Rough figures, taken from calculations and perturbed at random.

The table lists the approximate HSE06 hybrid DFT partition energy in Si0.5Ge0.5 relative to Si for Sb in place of Ge or Si at the interface of Si0.5Ge0.5 on Si(111) (1.95×10¹⁴ per cm²) (remark: the alloy is an ordered stand-in) as about 0.01 eV.
Property: partition energy E_part (in In0.25Ga0.75N − in GaN); system: a substitutional B impurity (Ga or In site) at the In0.25Ga0.75N/GaN(0001) interface (impurity sheet density 2.85×10¹⁴ cm⁻²); approximate HSE06 hybrid DFT value: about -0.58 eV.
For interstitial Cu at the Al0.5Ga0.5As/GaAs(001) interface (impurity sheet density 1.56×10¹⁴ cm⁻²), approximate r2SCAN meta-GGA gives the partition energy E_part (in Al0.5Ga0.5As − in GaAs) as about -0.20 eV.
The approximate r2SCAN meta-GGA partition energy in Si0.5Ge0.5 relative to Si for S substituting for Ge or Si at the Si0.5Ge0.5/Si(110) heterointerface (impurity sheet density 1.19×10¹⁴ cm⁻²) (remark: the alloy is an ordered stand-in) is -0.1 eV.
The partition energy E_part (in Al0.25Ga0.75N − in GaN) that approximate r2SCAN meta-GGA assigns to Cd in place of Al or Ga at the interface of Al0.25Ga0.75N on GaN(0001) (2.85×10¹⁴ per cm²) is -0.1 eV.
Modelling a substitutional Mg impurity (Al or In site) at the In0.5Al0.5As/InP(001) interface (impurity sheet density 1.43×10¹⁴ cm⁻²) with approximate HSE06 hybrid DFT, one finds that the partition energy E_part (in In0.5Al0.5As − in InP) is about -0.12 eV.
Modelling S substituting for Ge or Si at the Si0.5Ge0.5/Si(111) heterointerface (impurity sheet density 1.95×10¹⁴ cm⁻²) (remark: the alloy is an ordered stand-in) with approximate r2SCAN meta-GGA, one finds that the partition energy in Si0.5Ge0.5 relative to Si is 0.08 eV.
